Estimated by a model fitted to DFT

At the ML-estimated hybrid DFT (HSE06) level, As on O's site next to B on Be's site in wurtzite BeO [P63mc] (remark: shallow levels aren't counted) shows a (4+/3+) charge transition level above the VBM of 0.43 eV.

At the ML-estimated hybrid DFT (HSE06) level, the Mo$_{\mathrm{Ga}}$-K$_{\mathrm{Ga}}$ associate in β-gallia (remark: shallow levels aren't counted) shows a (1-/2-) charge transition level above the VBM of 3.98 eV.

According to estimated hybrid DFT (HSE06), F on Se's site next to Zn on W's site in 2H-WSe2 [P63/mmc] (remark: shallow levels aren't counted) has a (1-/2-) charge transition level above the VBM of 0.94 eV.

According to ML-estimated hybrid DFT (HSE06), the Hf$_{\mathrm{Sc}}$-Cu$_{\mathrm{Sc}}$ associate in cubic scandium(III) oxide (remark: shallow levels aren't counted) has a (1-/3-) charge transition level above the VBM of 5.6 eV.

According to surrogate hybrid DFT (HSE06), the Cu$_{\mathrm{i}}$-Ti$_{\mathrm{Si}}$ associate in 4H-silicon carbide [P6$_3$mc] (remark: shallow levels aren't counted) has a (0/1-) charge transition level above the VBM of 2.67 eV.

According to ML-hybrid DFT (HSE06), the S$_{\mathrm{P}}$-C$_{\mathrm{In}}$ associate in InP (indium(III) phosphide) (remark: shallow levels aren't counted) has a (2+/0) charge transition level above the VBM of 0.68 eV.

At the ML-hybrid DFT (HSE06) level, Mo on Zr's site next to interstitial Cl in ZrSiO4 [I41/amd] (remark: shallow levels aren't counted) shows a (0/1-) charge transition level above the VBM of 4.16 eV.

At the ML-predicted hybrid DFT (HSE06) level, the N$_{\mathrm{O}}$-I$_{\mathrm{O}}$ associate in sinoite (disilicon dinitride oxide) (remark: shallow levels aren't counted) shows a (2+/1+) charge transition level above the VBM of 0.45 eV.

At the surrogate hybrid DFT (HSE06) level, the Vac$_{\mathrm{Al}}$-B$_{\mathrm{La}}$ associate in rhombohedral lanthanum aluminum oxide (remark: shallow levels aren't counted) shows a (1-/3-) charge transition level above the VBM of 1.24 eV.

According to ML-estimated hybrid DFT (HSE06), Cd on Ca's site next to P on Ca's site in CaF2 [Fm-3m] (remark: shallow levels aren't counted) has a (1-/2-) charge transition level above the VBM of 7.74 eV.

According to ML-hybrid DFT (HSE06), the N$_{\mathrm{i}}$-In$_{\mathrm{Hf}}$ associate in m-hafnium dioxide (remark: shallow levels aren't counted) has a (2+/1+) charge transition level above the VBM of 1.36 eV.

At the ML-hybrid DFT (HSE06) level, the Y$_{\mathrm{Si}}$-Mg$_{\mathrm{Si}}$ associate in alpha-quartz silicon dioxide (remark: shallow levels aren't counted) shows a (1-/2-) charge transition level above the VBM of 4.31 eV.

According to ML-hybrid DFT (HSE06), the Vac$_{\mathrm{O}}$-Cu$_{\mathrm{La}}$ associate in A-type lanthanum(III) oxide (remark: shallow levels aren't counted) has a (1-/2-) charge transition level above the VBM of 4.35 eV.

According to ML-predicted hybrid DFT (HSE06), the Vac$_{\mathrm{Ga}}$-Ag$_{\mathrm{Ga}}$ associate in InGaZnO$_4$ (IGZO) [P2/m] (ordered alloy) (remark: shallow levels aren't counted) has a (2-/4-) charge transition level above the VBM of 2.35 eV.

According to surrogate hybrid DFT (HSE06), Se on O's site next to interstitial F in monoclinic ZrO2 [P21/c] (remark: shallow levels aren't counted) has a (3+/2+) charge transition level above the VBM of 1.15 eV.

At the ML-hybrid DFT (HSE06) level, the F$_{\mathrm{i}}$-Mo$_{\mathrm{Al}}$ associate in theta-aluminium oxide (remark: shallow levels aren't counted) shows a (0/1-) charge transition level above the VBM of 4.44 eV.

According to surrogate hybrid DFT (HSE06), the S$_{\mathrm{Si}}$-O$_{\mathrm{Si}}$ associate in Si (silicon) (remark: shallow levels aren't counted) has a (1+/0) charge transition level above the VBM of 0.8 eV.

At the ML-estimated hybrid DFT (HSE06) level, the Sr$_{\mathrm{Hf}}$-Na$_{\mathrm{Zr}}$ associate in HfZrO$_4$ (HZO) [Pc] (ordered alloy) (remark: shallow levels aren't counted) shows a (3-/5-) charge transition level above the VBM of 2.14 eV.

According to surrogate hybrid DFT (HSE06), the F$_{\mathrm{i}}$-Y$_{\mathrm{Ge}}$ associate in α-quartz germanium oxide [P3$_1$21] (remark: shallow levels aren't counted) has a (2+/1+) charge transition level above the VBM of 0.49 eV.

According to estimated hybrid DFT (HSE06), the O$_{\mathrm{i}}$-P$_{\mathrm{N}}$ associate in β-silicon nitride (remark: shallow levels aren't counted) has a (2+/1+) charge transition level above the VBM of 1.02 eV.

According to estimated hybrid DFT (HSE06), the Y$_{\mathrm{In}}$-Ta$_{\mathrm{Ga}}$ associate in CuAu-I ordered InGaAs$_2$ [P-4m2] (ordered alloy) (remark: shallow levels aren't counted) has a (1+/0) charge transition level above the VBM of 0.61 eV.

At the ML-estimated hybrid DFT (HSE06) level, Nb on Ga's site next to interstitial N in wurtzite GaN [P63mc] (remark: shallow levels aren't counted) shows a (0/1-) charge transition level above the VBM of 3.12 eV.

At the ML-estimated hybrid DFT (HSE06) level, F on O's site next to interstitial O in MgO [Fm-3m] (remark: shallow levels aren't counted) shows a (2+/1+) charge transition level above the VBM of 0.17 eV.

According to ML-predicted hybrid DFT (HSE06), the P$_{\mathrm{N}}$-O$_{\mathrm{N}}$ associate in AlN (aluminum nitride) (remark: shallow levels aren't counted) has a (1+/1-) charge transition level above the VBM of 4.87 eV.